Fe1 La4 Se1 Te2 in P2/m was studied in ML-r²SCAN+rVV10, where its centroid of the phonon DOS equals 106 cm^-1.
BaAgIn5 in P4/mmm was studied in ML-DFT-r2SCAN, where its centroid of the phonon DOS equals 82 cm^-1.
Within ML-DFT-r2SCAN, Ag2 Bi1 S4 Y1 in P2/m is found to have a centroid of the phonon DOS of 135 cm^-1.
Within ML-r²SCAN+rVV10, Fr2FeAuO2 in P21/c is found to have a centroid of the phonon DOS of 189 cm^-1.
B2 O5 Pb1 Zn1 in C2 was studied in ML-DFT-r2SCAN, where its centroid of the phonon DOS equals 504 cm^-1.
Ag9 Fe3 Mo2 Zn10 in P3̄m1 was studied in ML-DFT-r2SCAN, where its centroid of the phonon DOS equals 137 cm^-1.
Within ML-r²SCAN+rVV10, Ca1 Cd1 Se2 in Cmce is found to have a centroid of the phonon DOS of 127 cm^-1.
Within ML-r²SCAN+rVV10, B5H9N2NaO6 in P-1 is found to have a centroid of the phonon DOS of 1085 cm^-1.
Fe2TiCl8 in C2/c was studied in ML-r²SCAN+U+rVV10, where its centroid of the phonon DOS equals 179 cm^-1.
Within ML-DFT-r2SCAN, Hf2 Mo1 O12 P2 in Pbcn is found to have a centroid of the phonon DOS of 455 cm^-1.
Within ML-r²SCAN+rVV10, Al1 Te4 in P4/mcc is found to have a centroid of the phonon DOS of 128 cm^-1.
Within ML-DFT-r2SCAN, Ba1 Ge1 Lu2 O5 in P4/mbm is found to have a centroid of the phonon DOS of 279 cm^-1.
Na2NiSe2 in Cmc21 was studied in ML-DFT-r2SCAN, where its centroid of the phonon DOS equals 151 cm^-1.
Within ML-DFT-r2SCAN, Mg2 Ni3 Sb1 in P4mm is found to have a centroid of the phonon DOS of 178 cm^-1.
As1 B3 Ba1 Na9 Nb1 O15 in P1̄ was studied in ML-DFT-r2SCAN, where its centroid of the phonon DOS equals 399 cm^-1.
Within ML-DFT-r2SCAN, Ag8 In3 Mn4 S16 Sr1 in R3m is found to have a centroid of the phonon DOS of 169 cm^-1.
Ca2 Cl1 F2 I1 in P4mm was studied in ML-r²SCAN+rVV10, where its centroid of the phonon DOS equals 197 cm^-1.
Within ML-r²SCAN+rVV10, Pt1 S1 Se1 in R3̄ is found to have a centroid of the phonon DOS of 211 cm^-1.
Within ML-DFT-r2SCAN, Cr3 Ir2 S8 Ti1 in R3̄m is found to have a centroid of the phonon DOS of 247 cm^-1.
Within ML-DFT-r2SCAN, S3 Si1 Y1 in P2₁/c is found to have a centroid of the phonon DOS of 252 cm^-1.
Within ML-DFT-r2SCAN, HfMn2CrGe4 in R-3m is found to have a centroid of the phonon DOS of 170 cm^-1.
Within ML-DFT-r2SCAN, ScLa2O4Br in P4/mmm is found to have a centroid of the phonon DOS of 269 cm^-1.
Within ML-r²SCAN+U, LiMgAsO4 in Pnma is found to have a centroid of the phonon DOS of 408 cm^-1.
Al1 Te14 Zr1 in Imma was studied in ML-DFT-r2SCAN, where its centroid of the phonon DOS equals 104 cm^-1.
Within ML-r²SCAN+rVV10, ZnInF5·7H2O in P-1 is found to have a centroid of the phonon DOS of 992 cm^-1.
Within ML-DFT-r2SCAN, B2 Li3 O6 Sc1 in P2₁/c is found to have a centroid of the phonon DOS of 521 cm^-1.
LaNb(PO4)2(SO4) in Cc was studied in ML-DFT-r2SCAN, where its centroid of the phonon DOS equals 487 cm^-1.
Al2 Cu1 F8 in I422 was studied in ML-DFT-r2SCAN, where its centroid of the phonon DOS equals 356 cm^-1.
FrTa2ZnNF16 in P4mm was studied in ML-r²SCAN+rVV10, where its centroid of the phonon DOS equals 292 cm^-1.
Ge2 Mn1 S4 in R3̄m was studied in ML-r²SCAN+rVV10, where its centroid of the phonon DOS equals 201 cm^-1.
Fr2 H16 Mg3 Rb2 Sr3 in I4̄m2 was studied in ML-DFT-r2SCAN, where its centroid of the phonon DOS equals 550 cm^-1.
Within ML-DFT-r2SCAN, Sr5Ir3Se12 in P-62m is found to have a centroid of the phonon DOS of 134 cm^-1.